Estimates, from a fitted model

# ML-estimated energy gap [eV]; ML-estimated volume per atom V₀ [Å³/atom]; ML-estimated total thermal conductivity [W/(cm K)]; ML-estimated Debye temperature [K]
AgYS2 = 2.59, 22.6, 0.012, 244
As2.7Sb0.3N5 = 2.58, 14.86, 0.09, 359
Na2SSeO6 = 5.34, 13.57, 0.014, 344
Ce0.8ScGa0.2O3 = 3.29, 12.70, 0.031, 514
Co0.03Fe0.97N2O6 = 2.89, 12.86, 0.028, 285
GaAl3Ca2S8 = 4.28, 21.9, 0.017, 346
Ag0.01Zn0.99Cr2Se4 = 1.29, 20.7, 0.030, 273
BiRbTe2 = 0.58, 38.0, 0.0068, 157